Calculated results with some random noise added

Task: estimate the approximate DFT-HSE06 result for Ba on Hf's site next to C on O's site in monoclinic HfO2 in P21/c (remark: the host may rearrange around Ba_Hf–C_O(+6); Ba_Hf–C_O(+6) may not be converged; the host may rearrange around Ba_Hf–C_O(+4); Ba_Hf–C_O(+4) may not be converged).
Answer: ε(4+/6+) − Ev -0.17 eV

Task: estimate the approximate DFT-HSE06 result for a complex of a carbon substitutional on oxygen and a tin substitutional on indium in bixbyite In2O3 (remark: C_O–Sn_In(+5) may not be converged; the host may rearrange around C_O(+4)).
Answer: binding energy Eb (C_O•••• + Sn_In• -> (C_O–Sn_In)•••••, energy cost of separating the pair) -1.06 eV

Q: What does approximate DFT-HSE06 give for a complex of a nitrogen substitutional on oxygen and a vacant oxygen site in ordered Hf0.5Zr0.5O2 in Pc, monoclinic (chemically ordered alloy) (remark: a level of N_O–v_O may be missing)?
A: The ε(3-/2-) − Ev is 5.07 eV.

Task: estimate the approximate DFT-HSE06 result for a complex of a carbon substitutional on oxygen and a fluorine substitutional on oxygen in β-Ga2O3 (remark: the host may rearrange around C_O–F_O(+3)).
Answer: ε(+/3+) − Ev 2.6 eV